Rough figures, taken from calculations and perturbed at random.

The approximate DFT-r2SCAN result for the charge-state transition level (-4/-2) referenced to the VBM of the Sr-vacancy pair (Sr_La–V_La) in hexagonal La2O3 (P-3m1, no. 164) (remark: the host may rearrange around Sr_La–v_La(-2)) is about 1.30 eV.
In this work, the ΔEm ([0 0 1] direction) for B_i migration in α-quartz SiO2 (P3221, no. 154, charge state +3) at the approximate DFT-r2SCAN level is 0.60 eV.
Entry for Sb2Te2Se on HfS3 (remark: this method failed a lab check: barrier for holes): approximate r²SCAN+rVV10 with HSE06 band edges valence band discontinuity ΔEv (positive if higher in HfS3) = -1.07 eV.
Entry for the P-vacancy pair (P_Si–V_Si) in zircon-type ZrSiO4 (remark: the host may rearrange around P_Si–v_Si(+2); P_Si–v_Si(+1) can rearrange into a lower defect; the host may rearrange around P_Si–v_Si(+1); P_Si–v_Si can rearrange into a lower defect; a lower state of P_Si–v_Si(+2) may be missing): approximate DFT-HSE06 charge-state transition level (+1/+2) under the CBM = 4.58 eV.
